These calculated values have been blurred a little, so none is exact.

For the (0/1+) CTL above the VBM for an Y-for-Hf substitution paired with a N-for-O substitution in zircon-type HfSiO4 (remark: the host may rearrange around N_O–Y_Hf(+1)), the approximate PBE0 value is 1.7 eV.
For reference, the approximate DFT (r2SCAN) (0/2+) CTL above the VBM for interstitial H paired with a F-for-S substitution in 2H-MoS2 is 0.7 eV.
For a C-for-O substitution in α-Al2O3 (R-3c) (remark: C_O(+6) may not be converged; C_O(+4) may not be converged), we find the approximate DFT (r2SCAN) (4+/6+) CTL above the VBM to be 0.76 eV.
Approximate DFT (r2SCAN) puts the (1−/0) CTL above the VBM for a W-for-Hf substitution paired with a La-for-Zr substitution in ordered Hf0.5Zr0.5O2 (Pc, an ordered alloy) at about 3.13 eV.
For a Mg-for-Al substitution paired with a Ca-for-Al substitution in alpha-Al2O3 (R-3c), we find the approximate PBE0 (2−/1−) CTL above the VBM to be 2.63 eV.
The value we adopt for the approximate PBE0 (1−/0) CTL above the VBM of a N-for-O substitution paired with a N-for-O substitution in tetragonal rutile SnO2 is about 2.85 eV.
The approximate hybrid DFT (HSE06) result for the (0/1+) CTL above the VBM of a N-for-O substitution in zircon-type ZrSiO4 is 1.48 eV.
We consider a Si-for-B substitution paired with an Al-for-B substitution in hexagonal BN, for which the approximate PBE0 (0/1+) CTL above the VBM is about 3.54 eV.
Within the approximate DFT (r2SCAN) approximation, the (0/1+) CTL above the VBM for Hf on Si's site next to a vacancy of Si in α-quartz SiO2 (P3221) (remark: a lower state of Hf_Si–v_Si(+1) may be missing; Hf_Si–v_Si can rearrange into a lower defect) takes the value about 0.53 eV.
In the approximate hybrid DFT (HSE06) description of a Hf-for-Ge substitution paired with a Hf-for-Ge substitution in hexagonal GeO2, the (0/1+) CTL above the VBM is 1.36 eV.
The value we adopt for the approximate hybrid DFT (HSE06) (1+/2+) CTL above the VBM of an Y-for-Zr substitution paired with a La-for-Zr substitution in monoclinic ZrO2 (P2_1/c) (remark: the host may rearrange around La_Zr–Y_Zr(+2); the host may rearrange around La_Zr–Y_Zr(+1)) is about 1.05 eV.
